Task: estimate the ML-r²SCAN result for TaCaO3 (space group Pnma).
Answer: elastic constant (C12) 131 GPa

Task: estimate the ML-r²SCAN+rVV10 result for Y2AuSb4 (space group P-4m2).
Answer: elastic constant (C12) 62 GPa

Q: What does ML-r²SCAN give for Al3RhNi2Hf3 (space group P-62m)?
A: The elastic constant (C12) is 99 GPa.

Q: What does ML-r²SCAN+rVV10 give for BPTeSe3 (space group R3m)?
A: The elastic constant (C12) is 23 GPa.

Q: What does ML-r²SCAN give for Ca4YGe5 (space group P4/mmm)?
A: The elastic constant (C12) is 39 GPa.

Q: What does ML-r²SCAN give for Ni2CuTi (space group P4/mmm)?
A: The elastic constant (C12) is 176 GPa.

Task: estimate the ML-r²SCAN result for AgCaSr2Ba (space group P4/mmm).
Answer: elastic constant (C12) 10 GPa

Task: estimate the ML-r²SCAN+rVV10 result for Sn3Co3As4 (space group Im-3m).
Answer: elastic constant (C12) 67 GPa

Task: estimate the ML-r²SCAN and HSE06 result for NaGaC2O6 (space group R-3).
Answer: elastic constant (C12) 81 GPa

Q: What does ML-r²SCAN give for CuTaSe2 (space group P63/mmc)?
A: The elastic constant (C12) is 52 GPa.

Q: What does ML-r²SCAN give for Rh3CuGa2Sc4Sm3 (space group Cm)?
A: The elastic constant (C12) is 68 GPa.

Task: estimate the ML-r²SCAN result for Li2Zn2O(MoO4)2 (space group P42).
Answer: elastic constant (C12) 38 GPa